Estimates, from a fitted model

Columns: ML-estimated bandgap [eV]; ML-estimated high-frequency dielectric constant; ML-estimated Young's modulus [GPa]; ML-estimated room-temperature thermal conductivity [W m⁻¹ K⁻¹]; ML-estimated microhardness [HV]
ZnBiO2Br is 3.0 4.72 59 1.27 214
Cu(RuO3)2 is 0.17 15.3 180 9.9 930
RbYb3P2S10 is 2.2 5.0 49 1.14 281
Pb2O2.97Se0.03 (P2_1/c, no. 14) is 1.9 6.2 77 1.17 342
Tl0.9Rb2.1SbSe3 is 1.8 5.5 19 0.433 68
GaP3N3Cl9 is 4.4 3.00 16 1.37 147
MgZnSi2P4 is 2.2 8.4 110 13.4 1020
N2H8Cu0.2Cd0.8Cl2Br2 is 2.9 2.89 21 1.08 95
CsNbS4Sr is 2.8 4.54 28 0.97 159
Na3Fe2BiO6 is 2.0 4.64 110 2.50 354
Nd3Te(ClO2)3 is 3.6 3.78 100 1.47 347
K3Sr2SbO6 is 4.0 3.10 100 1.95 288
InCuSe0.35S1.65 is 1.3 7.3 67 3.07 254
ScP4Se8 (F-43m) is 1.7 7.8 29 1.81 179
Ag3CaMnN3 is 0.79 10.3 100 2.07 368
Zn0.3Cd2.7P2 is 0.79 12.9 66 2.10 250
Sm4AlSbS9 is 2.2 6.8 77 0.72 365
CaBr1.3I0.7 is 6.1 3.27 22 1.44 60
LaAgTe2 (R-3m, no. 166) is 1.3 9.8 51 0.93 128
Fe3Co2(SnS4)2 is 0.77 12.2 74 2.01 284
Bi0.64Dy0.36VO4 is 2.6 5.1 100 1.80 523
RbCeTe2O6 is 2.8 3.49 53 1.26 336
KInCl4 is 4.8 2.59 15 1.08 42.0
Li5Zn2N2Cl3 is 3.2 3.42 79 2.11 255